| Formula | Space group | Case | Theory | Result |
|---|---|---|---|---|
| AlBiGeO₅ | No. 55 | - | ML-r²SCAN | VB1–VB2 splitting 0.271 eV |
| Rb3In3Bi5Sb2 | C2/c | - | ML-r2SCAN+rVV10 | volume per atom 38.1 Å^3/atom |
| AsBr₂La₈LuPS₈Sc₇Se₁₂ | No. 1 | neutral Br vacancy defect | ML-r²SCAN | change in net spin moment caused by a single vacancy 0.967 μB |
| BrC₃Hf₄ | No. 166 | - | ML-r²SCAN | optical reflectivity R at 450 nm 31.4 % |